Estimated by a model fitted to DFT

Calculations on Mo2C (101) (Pbcn)/PrH2 (111) (Fm-3m) with ML-predicted r2SCAN+rVV10 yield a work per unit area to separate the interface into two free surfaces of 2.73 J/m2.
Calculations on P63/mmc Tc(10-11) on F-43m CuCl(110) with ML-predicted r2SCAN+rVV10 (remark: this method failed a lab check: work of separation) yield a work per unit area to separate the interface into two free surfaces of 2.15 J/m2.
With ML-predicted r2SCAN+rVV10, we obtain for Ni (001) on a CrB-type NbB (111) substrate (remark: this method has passed no lab check, and failed one on pairs that react) a reversible work per unit area to separate the interface into two free surfaces of 4.59 J/m2.
Calculations on Gd2BiO2 (103) (I4/mmm)/Pd3S (111) (Cmcm) with ML-predicted r2SCAN+rVV10 yield a work per unit area to separate the interface into two free surfaces of 2.12 J/m2.
Calculations on Sr (111) on a cubic perovskite-type KTaO3 (110) substrate with ML-predicted r2SCAN+rVV10 (remark: this method failed a lab check: a work of adhesion's change between two substrates) yield a reversible work per unit area to separate the interface into two free surfaces of 1.15 J/m2.
Calculations on Bi12GeO20 (100) (I23)/SiO2 (110) (I-42d) with ML-predicted r2SCAN+rVV10 yield a work per unit area to separate the interface into two free surfaces of 1.88 J/m2.
Calculations on P6/mmm TaB2(10-11) on P6222 NbGe2(10-10) with ML-predicted r2SCAN+rVV10 yield a work per unit area to separate the interface into two free surfaces of 2.54 J/m2.
With ML-predicted r2SCAN+rVV10, we obtain for P63/mmc Nb2GaC(0001) on Fd-3m Si(100) (remark: this method failed a lab check: work of separation) a work per unit area to separate the interface into two free surfaces of 3.92 J/m2.
With ML-predicted r2SCAN+rVV10, we obtain for AlInP2 (100) (P-4m2) [zincblende (110)]/Bi2O2Se (103) (I4/mmm) a work per unit area to separate the interface into two free surfaces of 0.97 J/m2.
With ML-predicted r2SCAN+rVV10, we obtain for Nb2B3 (010) (Cmcm)/BaS3 (001) (P-421m) (remark: this method failed a lab check: work of separation) a work per unit area to separate the interface into two free surfaces of 2.94 J/m2.
Calculations on Pnnm Ti2Se(100) on Fm-3m DyH2(110) with ML-predicted r2SCAN+rVV10 yield a work per unit area to separate the interface into two free surfaces of 1.76 J/m2.
With ML-predicted r2SCAN+rVV10, we obtain for TaNi2 (001) (I4/mmm)/BaSnO3 (100) (Pm-3m) (remark: this method failed a lab check: work of separation) a work per unit area to separate the interface into two free surfaces of 2.17 J/m2.
Calculations on Ag2ZnSiS4 (010) (Pc)/CaMoO4 (101) (I41/a) with ML-predicted r2SCAN+rVV10 yield a work per unit area to separate the interface into two free surfaces of 0.59 J/m2.
Calculations on PrB6 (111) (Pm-3m)/TiTe2 (0001) (P-3m1) with ML-predicted r2SCAN+rVV10 yield a work per unit area to separate the interface into two free surfaces of 0.5 J/m2.
Calculations on Ti5Si4 (100) (P41212)/RbDyS2 (0001) (R-3m) with ML-predicted r2SCAN+rVV10 (remark: this method failed a lab check: work of separation) yield a work per unit area to separate the interface into two free surfaces of 0.41 J/m2.
Calculations on PtTe2 (0001) (P-3m1)/As2Te3 (100) (C2/m) with ML-predicted r2SCAN+rVV10 (remark: this method failed a lab check: work of separation) yield a work per unit area to separate the interface into two free surfaces of 0.24 J/m2.